Wherever a method is named below, the value is a machine-learned estimate of what it would give, not a calculation or measurement. Some random noise has been added.

Question: For one Sc atom in an interstitial position where MoN meets Si(001) (remark: an idealized interface), what is the interfacial dopant segregation energy in ML-estimated r2SCAN? Answer: -2.37 eV.
In the case of the 1NN complex of one Co atom in place of a host Ga atom with interstitial O in GaN (P63mc) (remark: all defects neutral), the binding energy from ML-estimated HSE06 is 1.7 eV.
For reference, the ML-estimated HSE06 pairwise binding energy for Cu at an interstitial site directly beside a substitutional Na atom in germanium (remark: all defects neutral) is about 1.7 eV.
For Sn(100) on V-ended V2AlC(0001) (211 MAX structure) with a sheet density of 1.3e15 N atoms per cm² between them (remark: this method has passed no lab check, and failed one on pairs that react), the work of separation after relaxation at the ML-estimated r2SCAN+rVV10 level of theory is about 1.4 J/m².
